Surrogate-model predictions

Q: What does estimated r2SCAN+rVV10 give for Nb(110) (Im3̄m) on ScPO₄(110) (I4₁/amd) (remark: this method failed a lab check: work of separation)?
A: The work of separation per unit area is 1.44 J/m2.

Task: estimate the estimated r2SCAN+rVV10 result for Ti₅Al₂C₃(0001) (R3̄m) on Nb₃Sn(100) (Pm3̄n).
Answer: work of separation per unit area 3.85 J/m2

Task: estimate the estimated r2SCAN+rVV10 result for Ta₂C(0001) (P3̄m1) on Zr₃Te(100) (I4̄).
Answer: work of separation per unit area 3.45 J/m2

Task: estimate the estimated r2SCAN+rVV10 result for HfSi₂(021) (Cmcm) on MnAs(101̄1) (P6₃/mmc).
Answer: work of separation per unit area 1.94 J/m2

Q: What does estimated r2SCAN+rVV10 give for Pt(100) (Fm3̄m) on Pr₂O₂Te(101) (I4/mmm) (remark: this method failed a lab check: work of separation)?
A: The work of separation per unit area is 1.69 J/m2.

Task: estimate the estimated r2SCAN+rVV10 result for Nb(110) (Im3̄m) on NbC(100) (Fm3̄m).
Answer: work of separation per unit area 4 J/m2

Q: What does estimated r2SCAN+rVV10 give for a film of Al(001) on InTaO₄(1̄11) (wolframite type) (remark: this method failed a lab check: a work of adhesion's change between two substrates)?
A: The interface separation energy is 1.53 J/m2.

Task: estimate the estimated r2SCAN+rVV10 result for Co₂B(101) (I4/mcm) on In(101) (I4/mmm).
Answer: work of separation per unit area 2.46 J/m2

Q: What does estimated r2SCAN+rVV10 give for P42/ncm AuBr(001) on Pa-3 MgSe2(100)?
A: The work of separation per unit area is 0.2 J/m2.

Task: estimate the estimated r2SCAN+rVV10 result for CoGa(110) (Pm3̄m) on BaBiO₃(101̄) (C2/m) (remark: this method failed a lab check: work of separation).
Answer: work of separation per unit area 2 J/m2

Q: What does estimated r2SCAN+rVV10 give for ScB₂(0001) (P6/mmm) on Pt₂B(0001) (P6₃/mmc)?
A: The work of separation per unit area is 4.97 J/m2.

Task: estimate the estimated r2SCAN+rVV10 result for Be(0001) (P6₃/mmc) on Ni₃Ge(110) (Pm3̄m).
Answer: work of separation per unit area 4.34 J/m2